crystal; method; remark; low-frequency dielectric constant
melt-quenched amorphous B–Y–Si–O–N (14.7 at.% B, 13.1 at.% Y, 11.9 at.% Si, 50.1 at.% O and 10.3 at.% N); ML-r2SCAN meta-GGA; a learned potential made the glass; 9.5
melt-quenched amorphous Si–B–Al–Ta–O–N (31.5 at.% Si, 2.8 at.% B, 2.8 at.% Al, 2.4 at.% Ta, 27.3 at.% O and 33.3 at.% N); ML-r2SCAN meta-GGA; a learned potential made the glass; 7.21
melt-quenched amorphous Mg21.2La11.9Sc11.1O55.8; ML-r2SCAN meta-GGA; a learned potential made the glass; 18.1
amorphous Ge18In6Se43Te33; ML-r2SCAN meta-GGA; a learned potential made the glass; 15.9